Rough figures, taken from calculations and perturbed at random

Formula  Space group  System  Functional  Remark  E_bind (neutral pair from neutral constituents, positive means attraction) [eV]
monoclinic HfO₂  P2₁/c, No. 14  S_O–Ca_Hf center  approximate HSE  the host may rearrange around Ca_Hf(0)  3.04